Surrogate-model predictions

| formula | theory | work of separation [J/m²] |
|---|---|---|
| chalcopyrite CuAlTe2 (110) grown on cubic PbSe (110) | estimated r²SCAN+rVV10 | 0.86 |